A fitted model's guesses for known or invented materials (not calculations):

cubic Sn$_7$Ir$_3$ in Im$\bar{3}$m, cubic
functional: ML-r2SCAN meta-GGA
remark: without LO-TO splitting
highest-frequency Γ mode without LO–TO splitting: 216 cm⁻¹

Cs2USb2S6 in C2/m
functional: ML-HSE06 hybrid DFT
estimated band gap: 2.3 eV

monoclinic SnZnCaO$_4$ in C2, monoclinic
functional: ML-r2SCANh
static dielectric constant κ: 10

amorphous SiO2/HfO2 with an oxide layer of 50% Ba and 50% Yb
functional: ML-r2SCAN meta-GGA
remark: a learned potential made the glass; this method failed a lab check; the HfO2 is largely crystalline
ΔV$_{th}$: -0.92 V

monoclinic Fe$_6$SO$_{12}$ in C2/m, monoclinic, (201) facet
functional: ML-r2SCAN meta-GGA
VBM depth below vacuum: 6.7 eV

Y in Pt at 400 K
functional: ML-r2SCAN meta-GGA
free energy of grain boundary segregation: -0.8 eV

crystalline Pt$_3$Mg/a-HfO$_2$ interface
functional: ML-r2SCAN meta-GGA
remark: a learned potential made the glass
W$_{sep}$ (unrelaxed): 2.3 J/m2

amorphous Fe23Co37Hf17Ni23
functional: ML-r2SCAN meta-GGA
remark: a learned potential made the glass
ΔE$_f$: -0.1 eV per atom

cubic FeReVSi in F$\bar{4}$3m, cubic, (100) facet
functional: ML-RPBE
DFT-RPBE adsorption energy E$_{ads}$ of N: -1.6 eV

monoclinic Al$_3$FeHg$_4$Li$_8$N$_{16}$ in C2, monoclinic
functional: ML-r2SCAN meta-GGA
E$_{form}$: -0.3 eV per atom

indium tin oxide glass (Sn/(In+Sn) = 0.5)
functional: ML-r2SCAN+rVV10
remark: a learned potential made the glass
volumetric mass density: 6.7 g/cm³

GaAs/Si0.6875Ge0.28125Sn0.03125 on Ge(110)
functional: ML-HSE06 + SOC
remark: this method failed a lab check
conduction band offset ΔE$_c$ (positive if lower in GaAs): -0.2 eV

cubic GaAs(111)A covered by rhombohedral ZnTiO$_3$(0001), coincidence cell 3
functional: ML-r2SCAN+rVV10
remark: this method failed a lab check
work of separation (WoS): 1.2 J/m2

rhombohedral GaCe$_6$S$_{12}$ in R$\bar{3}$, rhombohedral
functional: ML-r2SCAN+rVV10
E$_{form}$: -2.0 eV per atom

monoclinic RuAsSe in P2$_1$/c, monoclinic, (010) facet, from the bulk band edges
functional: ML-HSE06 hybrid DFT
VBM depth below vacuum: 5.6 eV

Zr$_3$Sc/a-HfO$_2$ interface
functional: ML-r2SCAN meta-GGA
remark: a learned potential made the glass; this method failed a lab check
effective work function: 3.4 eV

largely disordered CdSc/a-HfSiO$_4$ interface, with 2 O/nm² at the interface
functional: ML-r2SCAN meta-GGA
remark: a learned potential made the glass; this method failed a lab check
effective work function: 3.7 eV

Au(111) on orthorhombic perovskite-type LaInO$_3$(010)
functional: ML-r2SCAN+rVV10
remark: this method failed a lab check
interfacial cleavage energy: 1.5 J/m2

ZrOs$_2$/c-BN(110) interface
functional: ML-r2SCAN with HSE06 band edges
remark: this method failed a lab check
φ$_{Bn}$: 2.9 eV

orthorhombic CrGe$_9$As$_6$Se$_{11}$ in Pnma, orthorhombic, at 300 K
functional: ML-r2SCAN+rVV10
isotopically pure κ$_{ph}$: 3.0 W/mK

P42/mnm TaO2(100) on I4/mmm Ba4Sb2O(001)
functional: ML-r2SCAN+rVV10 with HSE06 band edges
remark: this method failed a lab check
φ$_{Bn}$: 0.4 eV

tetragonal Co$_6$Al$_2$SiAs$_2$ in I$\bar{4}$m2, tetragonal
functional: ML-r2SCAN meta-GGA
estimated band gap: 0.0 eV

hexagonal HSc$_{11}$O$_{17}$ in P6$_3$/mmc, hexagonal
functional: ML-r2SCAN meta-GGA
estimated band gap: 4.0 eV

monoclinic ScY$_3$Na$_4$Te$_6$S$_2$ in Cm, monoclinic, (010) facet
functional: ML-r2SCAN meta-GGA
VBM depth below vacuum: 4.9 eV

zirconium silicon oxide glass (Si/(Zr+Si) = 0.15)
functional: ML-r2SCAN with HSE06's shift
remark: a learned potential made the glass; this method failed a lab check
estimated optical gap E$_{opt}$ from Tauc extrapolation: 5.2 eV

cubic Cs$_2$TeCl$_6$(100)/cubic PbSe(100) heterostructure
functional: ML-r2SCAN+rVV10 with HSE06 band edges
valence band offset ΔE$_v$ (positive if lower in PbSe): -1.9 eV

YThNi2Au in P4/mmm
functional: ML-r2SCAN meta-GGA
shear modulus G: 30 GPa

hexagonal Cs$_2$Ge$_4$O$_9$ in P6$_3$/m, hexagonal
functional: ML-HSEsol
remark: without LO-TO splitting
highest-frequency Γ mode without LO–TO splitting: 973 cm⁻¹

YUTe6 in Amm2
functional: ML-r2SCAN+rVV10
bulk modulus K: 46 GPa

In$_{0.125}$Al$_{0.4375}$Ga$_{0.4375}$As/In$_{0.0625}$Al$_{0.9375}$As$_{0.625}$P$_{0.375}$ heterojunction, coherently strained to (110)-oriented GaAs
functional: ML-HSE06 + SOC
remark: this method failed a lab check
conduction band offset ΔE$_c$ (positive if lower in In$_{0.125}$Al$_{0.4375}$Ga$_{0.4375}$As): -0.2 eV

YSmBe2O5 in R-3
functional: ML-r2SCAN meta-GGA
shear modulus G: 79 GPa

Rh(001) on rutile-type SnO$_2$(100)
functional: ML-r2SCAN+rVV10 with HSE06 band edges
φ$_{Bn}$: 0.1 eV